Surrogate-model predictions for real and hypothetical materials (not simulated directly).

## C12H12Cl3N2Sb (P-3m1)
ML-r2SCAN+rVV10 results
energy of formation: -0.16 eV/atom